| Crystal | Symmetry | System | Theory | Remark | Result |
|---|---|---|---|---|---|
| Ba0.5Pb0.5Zr0.5Hf0.5O3/Sr0.5Pb0.5SnO3 on BaZrO3(001) | - | - | an ML model of a dielectric-dependent hybrid + spin-orbit coupling | this method failed a lab check | valence band offset of Ba0.5Pb0.5Zr0.5Hf0.5O3 with respect to Sr0.5Pb0.5SnO3 0.08 eV |
| MgAgW14 | Fmmm, No. 69 | - | ML-r2SCAN | - | average linear thermal expansion coefficient at 300 K 5.4 10⁻⁶/K |
| Y2Mg2Co2Si3PRu6 | P3m1, No. 156 | - | ML-r2SCAN | - | ħω_p 2.98 eV |
| Ti6AsO3 | P21/m | - | ML-r2SCAN | - | estimated band gap E_g 0.00 eV |
| Al(001) deposited on LaGaO3(120) (orthorhombic perovskite type) | - | - | ML-r²SCAN+rVV10 with HSE06 band edges | - | Schottky barrier height for electrons 1.66 eV |
| amorphous SiPAlOx (Si:P:Al = 57:34:9) | - | - | ML-r²SCAN+rVV10 | a learned potential made the glass | formation energy -2.74 eV/atom |
| SmSI(0001)/As2Te3(100) | - | - | ML-r²SCAN+rVV10 | this method failed a lab check | work of separation 0.17 J m⁻² |
| PtCoO2 in contact with c-BN(001) | - | - | ML-r²SCAN with HSE06 band edges | this method failed a lab check | Schottky barrier height for electrons 4.40 eV |
| interface of InxGa1−xAs (x = 0.5625) with In0.375Al0.5625Ga0.0625As on a (110) InP substrate | - | - | ML-HSE06 + spin-orbit coupling | this method failed a lab check | conduction band offset of In0.375Al0.5625Ga0.0625As with respect to In0.5625Ga0.4375As 0.55 eV |
| Re4TcC3(0001) surface | P-6m2, No. 187 | - | ML-r2SCAN | - | surface energy per unit area 3.52 J m⁻² |
| amorphous Sb49Ag41In10 oxide | - | - | ML-r²SCAN+rVV10 | a learned potential made the glass | Young modulus 66 GPa |
| Cs3Sc3Ti2S10 | Cm | (010) surface | ML-r²SCAN+rVV10 | - | ionization potential (IP) 4.97 eV |